Machine-learning estimates for real and hypothetical materials

Q: What does ML-DFT-r2SCAN give for La5PtCu2 (Pbam)?
A: The plasma frequency is 2.25 eV.

Task: estimate the ML-DFT-r2SCAN result for Cu3Rh2GeSn3 (P-1).
Answer: plasma frequency 4.17 eV

Q: What does ML-DFT-r2SCAN give for Zr3Sc8Ti6In3 (Cccm)?
A: The plasma frequency is 1.53 eV.

Task: estimate the ML-DFT-r2SCAN result for CaCuAuGe (P4/nmm).
Answer: plasma frequency 5.30 eV